AlSi3 on amorphous Al2O3 was studied in ML-r2SCAN (remark: a learned potential made the glass), where its work per unit area to separate the interface without relaxation equals 2.01 J/m2.

a MoZr gate electrode on a-HfSiO4 was studied in ML-r2SCAN (remark: a learned potential made the glass), where its work per unit area to separate the interface without relaxation equals 2.39 J/m2.

Within ML-r2SCAN, an IrZr gate electrode on a-Al2O3, with 2 interfacial O atoms per nm² (remark: a learned potential made the glass) is found to have a work per unit area to separate the interface without relaxation of 3.23 J/m2.

Within ML-r2SCAN, Cu3Cd on amorphous HfSiO4 (remark: a learned potential made the glass) is found to have a work per unit area to separate the interface without relaxation of 0.50 J/m2.

Within ML-r2SCAN, crystalline Ti3WN4 on amorphous HfO2 with 4.5 O/nm² between them (remark: a learned potential made the glass) is found to have a work per unit area to separate the interface without relaxation of 4.63 J/m2.

a crystalline W3VC4 gate electrode on a-HfO2 was studied in ML-r2SCAN (remark: a learned potential made the glass), where its work per unit area to separate the interface without relaxation equals 1.54 J/m2.

a crystalline Nb3TiC4 gate electrode on a-HfO2, with 2 interfacial O atoms per nm² was studied in ML-r2SCAN (remark: a learned potential made the glass), where its work per unit area to separate the interface without relaxation equals 3.19 J/m2.

a crystalline Ti3WN4 gate electrode on a-HfSiO4 was studied in ML-r2SCAN (remark: a learned potential made the glass), where its work per unit area to separate the interface without relaxation equals 1.14 J/m2.

a Ca3Hf gate electrode on a-ZrO2 was studied in ML-r2SCAN (remark: a learned potential made the glass), where its work per unit area to separate the interface without relaxation equals 3.60 J/m2.

a crystalline HfZrN2 gate electrode on a-SiO2 was studied in ML-r2SCAN (remark: a learned potential made the glass), where its work per unit area to separate the interface without relaxation equals 0.79 J/m2.

an Ir3Pb gate electrode on a-HfSiO4 was studied in ML-r2SCAN (remark: a learned potential made the glass), where its work per unit area to separate the interface without relaxation equals 0.28 J/m2.